Rough figures, taken from calculations and perturbed at random

Zr on the Hf sublattice paired with one La atom in place of a host Hf atom at nearest-neighbour distance in monoclinic HfO2 was studied in approximate HSE06, where its transition level for 0/-1 relative to the VBM equals 1.06 eV.

Within approximate HSE06, Zn on Ga's site in alpha-GaN is found to have a transition level above valence band (0/-1) of 0.24 eV.

Within approximate HSE06, the nearest-neighbour configuration of a vacancy left by a missing O atom and the Si-on-Al substitution in θ-Al2O3 (remark: Si_Al–v_O(-4) can rearrange into a lower defect; some electrons of Si_Al–v_O(-4) may be the host's own; Si_Al–v_O(-4) may not be converged) is found to have a -1/-4 ionization level above the VBM of 6.86 eV.

The Bi_Si-Bi_Si pair in diamond cubic Si in Fd-3m was studied in approximate HSE06, where its (+2/+1) level measured from the valence band maximum equals 1.26 eV.

A boron atom occupying a carbon site next to a chlorine atom occupying a carbon site in 4H-SiC was studied in approximate HSE06, where its 0/-1 level, VBM-referenced equals 3.16 eV.